Crystal	Symmetry	Case	Method	Remark	Result
interface between PtSb and gallium nitride (000-1)	-	-	ML-r2SCAN with HSE06 band edges	this method failed a lab check	electron barrier height 1.81 eV
amorphous B70Fe30 oxide	-	-	ML-r2SCAN+rVV10	a learned potential made the glass	volumetric mass density 2.76 g/cm³
monolayer Sb2Te3 on Cu3Au(111)	-	-	ML-r2SCAN+rVV10	-	work of adhesion W_adh for rigid separation 1.01 J/m^2
triclinic Ca2SnWO6	P-1	-	ML-r2SCAN+U	-	rigidity modulus 50 GPa
Y3Pt4Zn4	Immm	-	ML-DFT (r2SCAN)	-	formation energy from the elements -0.95 eV atom⁻¹
monoclinic Mn2Hf3O8	C2/m	-	ML-HSE06, on the structure from r2SCAN+U	-	high-frequency relative permittivity 3.83
CdTa on amorphous HfO2 with 2 O/nm² between them	-	-	ML-DFT (r2SCAN)	a learned potential made the glass	work of adhesion Wad for rigid separation 2.03 J/m^2
monolayer SnSe on Ir(100)	-	-	ML-r2SCAN+rVV10	-	work of adhesion W_adh for rigid separation 2.93 J/m^2
interface between a-LaSmO3 and gallium nitride	-	-	ML-r2SCAN with hybrid band edges	a learned potential made the glass; this method failed a lab check; 4f levels left out	conduction band offset (CBO, LaSmO3 minus GaN) 1.49 eV
hexagonal MgNiAs	P-62m	-	ML-DFT (r2SCAN)	-	rigidity modulus 46.4 GPa
amorphous Hf55Cr17Si14Ti14 oxide	-	-	ML-DFT (r2SCAN)	a learned potential made the glass	DC dielectric constant 15.9
interface between HfPt3 and zinc oxide (0001)	-	-	ML-r2SCAN with HSE06 band edges	this method failed a lab check	electron barrier height -0.52 eV
orthorhombic YMg2Pt	Cmcm	-	ML-revTPSS	-	estimated band-gap energy 0.00 eV
tetragonal Sc2MnAuC	P4/mmm	-	ML-DFT (r2SCAN)	-	estimated band-gap energy 0.00 eV
cubic NbNi6Be	Pm-3m	-	ML-DFT (r2SCAN)	-	K0 221 GPa
BaxSr1−xHfO3 (x = 0.5)/calcium stannate heterojunction on LaInO3(001)	-	-	an ML model of a dielectric-dependent hybrid+SOC	this method failed a lab check	conduction band discontinuity ΔEc (positive if higher in CaSnO3) -1.93 eV
monoclinic Rb2GdP2S7(30-1)	C2	-	ML-DFT (r2SCAN)	-	valence band maximum below the vacuum level 5.23 eV
orthorhombic Ta4PdP	Cccm	-	ML-DFT (r2SCAN)	-	rigidity modulus 99 GPa
amorphous Fe–Co–B (38 at.% Fe, 15 at.% Co and 47 at.% B)	-	-	ML-DFT (r2SCAN)	a learned potential made the glass	volumetric mass density 6.89 g/cm³
NaSc2Pd	C2/m	-	ML-DFT (r2SCAN)	-	K0 31.0 GPa
hexagonal Mg2Ni3Si	P63/mmc	-	ML-DFT (r2SCAN)	-	ωp 3.64 eV
tetragonal Ni3Rh4	I4/mmm	-	ML-DFT (r2SCAN)	-	estimated band-gap energy 0.00 eV
interface between YIr and gallium arsenide (001)	-	-	ML-r2SCAN with HSE06 band edges	this method failed a lab check	electron barrier height 0.32 eV
amorphous Si0.39P0.35In0.26Ox	-	-	ML-r2SCAN+rVV10	a learned potential made the glass	volumetric mass density 3.34 g/cm³
interface between nickel(111) and rock salt-structured lithium chloride (001)	-	-	ML-r2SCAN+rVV10	this method failed a lab check	ideal work of separation (W_sep) 0.48 J/m^2
amorphous Si0.56Hf0.22La0.22Ox	-	-	ML-r2SCAN+rVV10	a learned potential made the glass	elastic modulus 80 GPa
Ni3Sr on amorphous SiO2	-	-	ML-DFT (r2SCAN)	a learned potential made the glass; this method failed a lab check	effective workfunction Φ_eff 3.06 eV
tetragonal Li3Zn4VS8	P-4	-	ML-r2SCAN+rVV10	-	effective mass of holes 1.36 m₀
tetragonal Hf2C(130)	I4/m	-	ML-DFT (r2SCAN)	-	vacuum work function 3.60 eV
Ca16TiGe15O48	P-1	-	ML-hybrid DFT (HSE06)	-	estimated band-gap energy 4.20 eV
Tl4TeSe2	Cmcm	-	ML-r2SCAN+rVV10	-	formation energy from the elements -0.35 eV atom⁻¹
Ag2WO4	Fd-3m	(111) surface, from the bulk band edges	ML-hybrid DFT (HSE06)	-	valence band maximum below the vacuum level 6.40 eV